Estimates for ideal, clean interfaces

Compound & Theory & Remark & Work of separation [J/m²] \\
\hline
Fm-3m ThGe(100) on F-43m GaSb(100) & estimated r2SCAN+rVV10 & this method failed a lab check: work of separation & 1.49 \\
hexagonal Pd$_2$Ge (11$\bar{2}$1) grown on cubic VTc (111) & estimated r2SCAN+rVV10 & - & 3.83 \\
tetragonal SmSF (001) grown on hexagonal BaAgP (10$\bar{1}$0) & estimated r2SCAN+rVV10 & - & 0.6 \\
monoclinic NbTe$_2$ (20$\bar{1}$) grown on cubic V$_3$Sb (100) & estimated r2SCAN+rVV10 & - & 1.81 \\